Within ML-DFT (r2SCAN), CuHg2AlS4 (space group I-4) is found to have a hole mass of 1.20 m_e.
Within ML-r2SCAN+rVV10, Zn(OH)Cl (space group P-1) is found to have a hole mass of 2.54 m_e.
Zn₃BN₃ (space group P3) was studied in ML-DFT (r2SCAN), where its hole mass equals 1.27 m_e.
Within ML-r2SCAN+rVV10, In₃SnSI₉ (space group P-1) is found to have a hole mass of 2.65 m_e.
Within ML-r2SCAN+rVV10, V₂GeO₆ (space group C2/m) is found to have a hole mass of 5.1 m_e.
K13Ba8NaSn3Sb14 (space group Pmm2) was studied in ML-r2SCAN+rVV10, where its hole mass equals 0.87 m_e.
Within ML-r2SCAN+U, MnZrF6 (space group Fm-3m) is found to have a hole mass of 12.2 m_e.
Within ML-DFT (r2SCAN), sodium niobium oxide (NaNbO₃) (space group P4mm) is found to have a hole mass of 1.81 m_e.
potassium zinc chloride (K₂ZnCl₄) (space group Pnma) was studied in ML-r2SCAN+rVV10, where its hole mass equals 2.79 m_e.
MgBe₇Te₈ (space group C2) was studied in ML-r2SCAN+rVV10, where its hole mass equals 0.52 m_e.
Within ML-DFT (r2SCAN), Cs₆Ge₂O₇ (space group P2₁/c) is found to have a hole mass of 16.8 m_e.
zinc thiogallate (ZnGa₂S₄) (space group Fd-3m) was studied in ML-r2SCAN+rVV10, where its hole mass equals 0.94 m_e.
CsAg3Se2 (space group C2/m) was studied in ML-r2SCAN+rVV10, where its hole mass equals 0.69 m_e.
C₁₆H₂₂N₁₀O₁₀ (space group P-1) was studied in ML-r2SCAN+rVV10, where its hole mass equals 10.2 m_e.
Within ML-r2SCAN+rVV10, Cs2(N3)Cl (space group P4/mbm) is found to have a hole mass of 3.4 m_e.
Within ML-DFT (r2SCAN), CuMg₂WO₆ (space group P2₁/c) is found to have a hole mass of 7.5 m_e.
CsNiP₃O₉ (space group R3) was studied in ML-DFT (r2SCAN), where its hole mass equals 17.9 m_e.
NbCo₂F₉ (space group P-1) was studied in ML-r2SCAN+U, where its hole mass equals 33 m_e.
MgH₂F₆ (space group C2/c) was studied in ML-DFT (r2SCAN), where its hole mass equals 11.9 m_e.
Within ML-r2SCAN+rVV10, C7H9AuN4Bi2 (space group P-1) is found to have a hole mass of 1.10 m_e.
LiNH2 (space group I-4) was studied in ML-DFT (r2SCAN), where its hole mass equals 3.4 m_e.
Within ML-r2SCAN+rVV10, RbCeSeS (space group R3m) is found to have a hole mass of 44 m_e.
Within ML-DFT (r2SCAN), RbTm(WO4)2 (space group P21/m) is found to have a hole mass of 4.8 m_e.
Within ML-DFT (r2SCAN), BaCu(AsO₄)F (space group P2₁2₁2₁) is found to have a hole mass of 10.2 m_e.